Estimates, from a fitted model

ML-estimated fusion temperature [K]:
Y-Sn compound Y2Sn = 2171
Yb3Ta2Br19 (ytterbium tantalum bromide) = 710
In-Au compound InAu = 763
K2HgBr4 (potassium mercury bromide) = 647
KEuI3 (potassium europium iodide) = 874
Zr-Ni-Sn compound Zr6NiSn2 = 1924
Li3Cr2Sb5 (lithium chromium antimonide) = 958
Cr3Ge2P2 = 1220